Estimates for ideal, clean interfaces

cubic CdF<sub>2</sub>(111)/trigonal BaMg<sub>2</sub>P<sub>2</sub>(0001); ML-r²SCAN+rVV10; work of separation: 1.04 J/m²
P-4m2 InGaAs2(100) [zincblende (110)] on Pnma GdScO3(001); ML-r²SCAN+rVV10; work of separation: 1.4 J/m²
monoclinic TaAs<sub>2</sub>(20-1)/hexagonal Hf(0001); ML-r²SCAN+rVV10; work of separation: 4.09 J/m²
cubic ThN(100)/hexagonal LaCu<sub>2</sub>(0001); ML-r²SCAN+rVV10; work of separation: 2.43 J/m²
C2/m BiS2(10-1) on P4/nmm AgLaOS(102); ML-r²SCAN+rVV10; work of separation: 1.08 J/m²
β-Mo<sub>2</sub>N(101)/cubic GaSb(100); ML-r²SCAN+rVV10 (remark: this method failed a lab check: work of separation); work of separation: 3.32 J/m²
tetragonal CuGaSe<sub>2</sub>(101)/cubic CsPbBr<sub>3</sub>(110); ML-r²SCAN+rVV10; work of separation: 0.29 J/m²
P-421c Pd4Se(110) on Cmc21 Ag5SbS4(110); ML-r²SCAN+rVV10 (remark: this method failed a lab check: work of separation); work of separation: 2.03 J/m²
rhombohedral RbPrSe<sub>2</sub>(10-11)/rhombohedral RbNdSe<sub>2</sub>(10-11); ML-r²SCAN+rVV10; work of separation: 0.94 J/m²
Pm-3m YAg(110) on Pna21 LiB3O5(100); ML-r²SCAN+rVV10 (remark: this method failed a lab check: work of separation); work of separation: 1.43 J/m²
perovskite GdScO<sub>3</sub>(110)/cubic ZnS(110); ML-r²SCAN+rVV10; work of separation: 0.74 J/m²
rhombohedral HgIn(01-12)/trigonal Ta<sub>2</sub>C(0001); ML-r²SCAN+rVV10; work of separation: 2.96 J/m²
Pm-3m HoTl(111) on P63/mmc Os(0001); ML-r²SCAN+rVV10; work of separation: 3.33 J/m²
rhombohedral Sb(01-15)/tetragonal YSi<sub>2</sub>(001); ML-r²SCAN+rVV10; work of separation: 0.81 J/m²
Cu(001) on Sr-ended SrHfO3(010) (orthorhombic perovskite structure); ML-r²SCAN+rVV10 (remark: this method failed a lab check: a work of adhesion's change between two substrates); work of separation: 1.08 J/m²
orthorhombic TaNi<sub>3</sub>(010)/hexagonal YGa<sub>2</sub>(0001); ML-r²SCAN+rVV10; work of separation: 3.58 J/m²